Machine-learning estimates, not calculations

Compound & Space group & Case & Theory & Result \\
\hline
4H-SiC & P63mc & Ge on Si's site next to interstitial Fe & estimated HSE & E$_{bind}$ (Ge$_{\mathrm{Si}}^{×}$ + Fe$_{\mathrm{i}}^{•}$ ⇌ (Ge$_{\mathrm{Si}}$-Fe$_{\mathrm{i}}$)$^{•}$, energy released on pairing) -0.06 eV \\
InGaZnO$_4$ & P2/m & In-site Si complexed with an In monovacancy, long-range-ordered alloy & ML-predicted HSE & E$_{bind}$ (n-type limit, E$_F$ = E$_c$, energy released on pairing) 1.53 eV \\
zinc-blende SiGe & F-43m & Al on Ge's site next to Sr on Ge's site, an ordered alloy & ML-HSE & E$_{bind}$ (Al$_{\mathrm{Ge}}$′ + Sr$_{\mathrm{Ge}}^{×}$ ⇌ (Al$_{\mathrm{Ge}}$-Sr$_{\mathrm{Ge}}$)′, energy released on pairing) 0.38 eV \\
anatase TiO2 & I41/amd & P on Ti's site next to interstitial N & ML-HSE & E$_{bind}$ (n-type limit, E$_F$ = E$_c$, energy released on pairing) 0.76 eV \\
wurtzite AlN & - & N-site Ga complexed with the Be interstitial & surrogate HSE & E$_{bind}$ (Ga$_{\mathrm{N}}^{×}$ + Be$_{\mathrm{i}}^{••}$ ⇌ (Ga$_{\mathrm{N}}$-Be$_{\mathrm{i}}$)$^{••}$, energy released on pairing) 0.97 eV \\
alpha-quartz GeO2 & P3121 & La on Ge's site next to interstitial Fe & surrogate HSE & E$_{bind}$ (La$_{\mathrm{Ge}}$′ + Fe$_{\mathrm{i}}^{×}$ ⇌ (La$_{\mathrm{Ge}}$-Fe$_{\mathrm{i}}$)′, energy released on pairing) 0.47 eV \\
α-Al$_2$O$_3$ & R$\bar{3}$c & Al-site Li complexed with O-site N & ML-estimated HSE & E$_{bind}$ (Li$_{\mathrm{Al}}^{×}$ + N$_{\mathrm{O}}^{•••}$ ⇌ (Li$_{\mathrm{Al}}$-N$_{\mathrm{O}}$)$^{•••}$, energy released on pairing) 3.85 eV \\
monoclinic Ga$_2$O$_3$ & - & O antisite on the Ga site complexed with the Be interstitial & ML-estimated HSE & E$_{bind}$ (neutral pair from neutral constituents, energy released on pairing) 5.21 eV \\
diamond-cubic Ge & Fd-3m & N on Ge's site next to P on Ge's site & ML-estimated HSE & E$_{bind}$ (p-type limit, E$_F$ = E$_v$, energy released on pairing) 0.42 eV \\
zincblende GaP & F$\bar{4}$3m & Ga-site In complexed with a P monovacancy & estimated HSE & E$_{bind}$ (n-type limit, E$_F$ = E$_c$, energy released on pairing) 0.65 eV \\
monoclinic HfO$_2$ & P2$_1$/c & Hf monovacancy complexed with the Co interstitial & surrogate HSE & E$_{bind}$ (V$_{\mathrm{Hf}}$′′′ + Co$_{\mathrm{i}}^{••}$ ⇌ (V$_{\mathrm{Hf}}$-Co$_{\mathrm{i}}$)′, energy released on pairing) 4.54 eV \\
cubic Y$_2$O$_3$ & Ia$\bar{3}$ & Y-site Ga complexed with Y-site Na & estimated HSE & E$_{bind}$ (neutral pair from neutral constituents, energy released on pairing) 0.99 eV \\
diamond cubic Si & Fd$\bar{3}$m & Co interstitial complexed with the Cr interstitial & ML-predicted HSE & E$_{bind}$ (neutral pair from neutral constituents, energy released on pairing) 0.58 eV \\
ordered Hf$_{0.5}$Zr$_{0.5}$O$_2$ & Pc & Hf-site Y complexed with a Zr monovacancy, long-range-ordered alloy & ML-estimated HSE & E$_{bind}$ (Y$_{\mathrm{Hf}}^{×}$ + V$_{\mathrm{Zr}}^{×}$ ⇌ (Y$_{\mathrm{Hf}}$-V$_{\mathrm{Zr}}$)$^{×}$, energy released on pairing) 0.93 eV \\
2H-MoS$_2$ & - & S-site Ga complexed with Mo-site Re & surrogate HSE & E$_{bind}$ (Ga$_{\mathrm{S}}$′ + Re$_{\mathrm{Mo}}^{•}$ ⇌ (Ga$_{\mathrm{S}}$-Re$_{\mathrm{Mo}}$)$^{×}$, energy released on pairing) 0.92 eV \\
wurtzite GaN & P63mc & Cd on Ga's site next to Y on Ga's site & ML-estimated HSE & E$_{bind}$ (Cd$_{\mathrm{Ga}}^{•}$ + Y$_{\mathrm{Ga}}^{×}$ ⇌ (Cd$_{\mathrm{Ga}}$-Y$_{\mathrm{Ga}}$)$^{•}$, energy released on pairing) 0.05 eV \\
CaF2 & Fm-3m & As on F's site next to interstitial Be & surrogate HSE & E$_{bind}$ (As$_{\mathrm{F}}$′′ + Be$_{\mathrm{i}}^{••}$ ⇌ (As$_{\mathrm{F}}$-Be$_{\mathrm{i}}$)$^{×}$, energy released on pairing) 3.92 eV \\
zincblende ZnSe & F$\bar{4}$3m & Zn-site W complexed with the Co interstitial & ML-HSE & E$_{bind}$ (W$_{\mathrm{Zn}}^{×}$ + Co$_{\mathrm{i}}^{•}$ ⇌ (W$_{\mathrm{Zn}}$-Co$_{\mathrm{i}}$)$^{•}$, energy released on pairing) 0.42 eV \\
β-Si$_3$N$_4$ & - & Si-site Ca complexed with a N monovacancy & surrogate HSE & E$_{bind}$ (neutral pair from neutral constituents, energy released on pairing) 4.94 eV \\
zincblende GaAs & F$\bar{4}$3m & Ga-site Mn complexed with As-site N & estimated HSE & E$_{bind}$ (Mn$_{\mathrm{Ga}}^{×}$ + N$_{\mathrm{As}}^{×}$ ⇌ (Mn$_{\mathrm{Ga}}$-N$_{\mathrm{As}}$)$^{×}$, energy released on pairing) 0.37 eV \\
cubic diamond (C) & - & H interstitial complexed with the vanadium interstitial & ML-estimated HSE & E$_{bind}$ (p-type limit, E$_F$ = E$_v$, energy released on pairing) 0.06 eV \\
antiferrodistortive SrTiO$_3$ & - & Sr-site Al complexed with Sr-site Ba & ML-HSE & E$_{bind}$ (Al$_{\mathrm{Sr}}^{•}$ + Ba$_{\mathrm{Sr}}^{×}$ ⇌ (Al$_{\mathrm{Sr}}$-Ba$_{\mathrm{Sr}}$)$^{•}$, energy released on pairing) -0.04 eV \\
ZrSiO$_4$ & I4$_1$/amd & Si-site Fe complexed with a Si antisite on the Zr site & estimated HSE & E$_{bind}$ (neutral pair from neutral constituents, energy released on pairing) 0.72 eV \\
wurtzite ZnO & P63mc & interstitial F next to interstitial Na & surrogate HSE & E$_{bind}$ (F$_{\mathrm{i}}^{×}$ + Na$_{\mathrm{i}}^{•}$ ⇌ (F$_{\mathrm{i}}$-Na$_{\mathrm{i}}$)$^{•}$, energy released on pairing) 0.37 eV \\